Estimated by a model fitted to DFT

estimated hybrid DFT (HSE06) gives Ta migration by the interstitial mechanism in SiC (P63mc) (4H, charge +4) a migration barrier of 2.3 eV.